Estimated by a model fitted to DFT

Calculations on Br on O's site next to Cd on Hf's site in HfO2 (space group Pca21) with ML-HSE06 (remark: shallow levels aren't counted) yield a transition level for +1/-1 relative to the VBM of 1.34 eV.

Calculations on a Te atom occupying a C site paired with Ti replacing a Si atom in 4H-SiC (space group P63mc) with ML-predicted HSE06 (remark: shallow levels aren't counted) yield a position of the +1/0 level above the VBM of 2.51 eV.